Approximate values: calculated results with some random noise added.

With approximate r2SCAN meta-GGA, the transition level above valence band (-1/-2) for the Al–C complex (Al_Si–C_N) in beta-trisilicon tetranitride (P63/m, No. 176) is 2.6 eV.
With approximate r2SCAN meta-GGA, the segregation energy (from the interior of Si0.5Ge0.5) for the Si0.5Ge0.5/Si(111) heterojunction with In on an interfacial Ge or Si site (2D concentration of 1.95×10¹⁴ atoms per cm²) (remark: the alloy is an ordered stand-in) is about 0.12 eV.
Approximate r2SCAN meta-GGA predicts the segregation energy per defect for a Σ = 19 (331) rhodium grain boundary with a substitutional fluorine solute on the expanded site to be -2.48 eV.
Note that the approximate r2SCAN meta-GGA segregation energy at the deepest site for Ta in Al at 650 K is -0.58 eV.
With approximate r2SCAN meta-GGA, the segregation energy at the deepest site for the Ag host with Os solute at T = 450 K is about 0.17 eV.
The work of separation that approximate r2SCAN+rVV10 assigns to hexagonal Hf (10-11)/orthorhombic Ba2In2O5 (100) (remark: this method failed a lab check: work of separation) is about 3.43 J/m².
The approximate HSE06 hybrid DFT value of the binding energy (positive if they attract) (B_Si(0) + K_i(+1) → B_Si–K_i(+1)) for the B–K complex (B_Si–K_i) in α-quartz silicon(IV) oxide is 0.17 eV.
In this work, the unrelaxed work of separation for the Tl (0001)–1L GaTe interface at the approximate r2SCAN+rVV10 level is 0.2 J/m².
For the segregation energy (from the interior of Si) for the Si0.5Ge0.5/Si(111) heterojunction with S on an interfacial Ge or Si site (2D concentration of 1.95×10¹⁴ atoms per cm²) (remark: the alloy is an ordered stand-in), the approximate HSE06 hybrid DFT value is -0.03 eV.
Method: approximate r2SCAN meta-GGA; property: conduction band offset (In0.25Ga0.75As less GaAs); structure: the interface of In0.25Ga0.75As on GaAs(001); value: about -0.3 eV.
